Estimated by a model fitted to DFT

Calculations on copper at a scandium site next to the oxygen vacancy in bixbyite Sc2O3 with ML-estimated HSE06 yield a complex binding energy, Cu_Sc(-2) + v_O(+1) → Cu_Sc–v_O(-1) of 1.43 eV.

With surrogate HSE, we obtain for an Al-on-In substitution neighboring a vanadium interstitial defect in bixbyite In<sub>2</sub>O<sub>3</sub> [Ia-3] a binding energy of the complex (> 0 is attractive) for Al<sub>In</sub><sup>0</sup> + vanadium<sub>i</sub><sup>+</sup> ⇌ (Al<sub>In</sub>–vanadium<sub>i</sub>)<sup>+</sup> of 0.47 eV.

With estimated HSE06, we obtain for Ba occupying one Zr site immediately neighbouring Sr at a site normally held by Zr in monoclinic ZrO2 a binding energy evaluated at the host's own trapped hole's level of 0.5 eV.

With ML-HSE06, we obtain for a nearest-neighbor pair of a Fe_i interstitial and an extra, interstitial Be atom in silicon a binding energy (positive if they attract) (Fermi level at the conduction band's bottom) of 0.63 eV.

Calculations on a pair made of a beryllium dopant on a silicon site and a vanadium dopant on a carbon site in 4H-silicon carbide with surrogate HSE yield a complex binding energy for Be(Si)⁰ + vanadium(C)²⁺ ⇌ (Be(Si)–vanadium(C))²⁺ (isolated defects minus complex) of 2.95 eV.

With ML-predicted HSE06, we obtain for Zr substituting for Ti as a nearest neighbour of Al occupying one Ti site in rutile (TiO2) an energy lowering upon pairing, Al_Ti(0) + Zr_Ti(0) → Al_Ti–Zr_Ti(0) of 0 eV.

Calculations on an extra, interstitial C atom next to a C_i interstitial in hexagonal La2O3 [P-3m1] with surrogate HSE06 (remark: shallow levels aren't counted) yield a +4/+2 charge-state transition energy above the VBM of 2.42 eV.

Calculations on a complex of P in place of one O atom and interstitial Na in corundum (Al2O3) with estimated HSE06 yield a binding energy in the neutral charge state of 5.09 eV.

With ML-estimated HSE06, we obtain for the Ag_Si-Mn_Si pair in β-Si3N4 an association energy for Ag_Si(-3) + Mn_Si(-2) → Ag_Si–Mn_Si(-5) of -2.15 eV.

Calculations on Be at a site normally held by Zn next to the Mg-on-Zn substitution in InGaZnO4 [P2/m] (an ordered alloy) with ML-predicted HSE06 (remark: shallow levels aren't counted) yield an energy of the +1/0 transition above the valence band top of 0.31 eV.

With estimated HSE06, we obtain for Cu at an interstitial site and interstitial Cu on neighbouring sites in wurtzite GaN a binding energy (positive if they attract) (between neutral defects) of 1.43 eV.

Calculations on the Na_Ga-Sr_Ga pair in ZB GaAs with ML-predicted HSE06 yield a complex binding energy for total charge -2 of 0.09 eV.

Calculations on a nearest-neighbor pair of N on the Se site and C in place of one Se atom in 2H-WSe2 with estimated HSE06 (remark: shallow levels aren't counted) yield a transition level above valence band (-1/-2) of 0.99 eV.

With ML-predicted HSE06, we obtain for a complex of a single O vacancy and a single Se atom replacing O at nearest-neighbour separation in rhombohedral perovskite LaAlO3 (remark: shallow levels aren't counted) a E_C − ε(+2/+1) of 1.58 eV.

Calculations on Cl(i) in the +3 charge state in HfSiO4 [I41/amd] (zircon-type) with ML-predicted r2SCAN yield a diffusion barrier of 1.23 eV.

Calculations on the Nb_Al-V_Al pair in the -2 charge state in zinc-blende AlAs with surrogate r2SCAN yield an activation energy for migration of 2.01 eV.

With ML-r2SCAN, we obtain for the +2 state of mobile interstitial Ta in SrTiO3 [I4/mcm] (tetragonal) a diffusion barrier of 2.32 eV.

Calculations on Ta on the Hf sublattice adjacent to the N interstitial in polar orthorhombic HfO2 with estimated HSE06 yield a binding energy with the Fermi level at the host's own trapped hole's level of -0.81 eV.

Calculations on the Sn_In-Mn_i pair in zinc-blende InP with ML-estimated HSE06 yield a fixed-charge binding energy (q = +1) of 0.05 eV.

Calculations on C on Si's site next to Ga on Si's site in zinc-blende SiGe (an ordered alloy) with surrogate HSE06 yield a binding energy with the Fermi level at the valence band's top of 0.09 eV.

Calculations on the nearest-neighbour pair of a single Cl atom replacing O and In at a site normally held by Be in wurtzite BeO [P63mc] with estimated HSE06 yield a binding energy for all-neutral constituents of 3.66 eV.

Calculations on Ni_int [+1] in Y2O3 [Ia-3] (bixbyite) with estimated HSE06 yield a migration barrier of 0.9 eV.

Calculations on Sn on interstitial sites in charge state 0 in fluorite CaF2 with ML-estimated r2SCAN yield a migration enthalpy of 0.85 eV.

Calculations on the +1 state of As_int in rutile GeO2 with ML-estimated r2SCAN yield an energy barrier for diffusion (excluding formation) of 0.91 eV.

Calculations on F interstitial [-1] in zinc-blende CdTe with estimated HSE06 yield a migration barrier of 0.9 eV.

With surrogate HSE06, we obtain for the F_S substitutional defect as a nearest neighbour of Na substituting for Mo in bulk 2H-MoS2 a binding energy for E_F pinned at the valence band's top of 2.15 eV.

Calculations on La(Zn) diffusing via V(Zn), q = -1 in zinc-blende ZnSe with ML-r2SCAN yield a migration barrier of 1.75 eV.

With ML-estimated HSE06, we obtain for the first-neighbour pair formed by a vacant As site and Cl at an interstitial site in CuAu-I ordered InGaAs2 [P-4m2] (an ordered alloy) a binding energy with the Fermi level at the conduction band's bottom of 1.4 eV.

With estimated HSE06, we obtain for In occupying one Al site with a single Sr atom replacing Al as its nearest neighbour in wurtzite AlN [P63mc] a charge-conserving binding energy for In_Al(0) + Sr_Al(+2) → In_Al–Sr_Al(+2) of -0.1 eV.

With ML-predicted HSE06, we obtain for Si_int in the 0 charge state in SnO [P4/nmm] (tetragonal) an activation energy for migration of 0.81 eV.

With estimated r2SCAN, we obtain for W in interstitial configuration in charge state 0 in rhombohedral LiTaO3 a rate-limiting migration barrier of 1.72 eV.

With estimated HSE06, we obtain for the interstitial Mn atom in charge state +2 in BAs [F-43m] (zinc-blende) a migration enthalpy of 1.9 eV.